Calculated results with some random noise added

Crystal; Symmetry; System; Functional; Remark; Complex binding energy for total charge +3 [eV]
monoclinic HfO2; P21/c; N at a site normally held by O in the first coordination shell of a single S atom replacing O; approximate HSE06; "the host may rearrange around N_O–S_O(+3); a level of N_O–S_O may be missing"; 2.08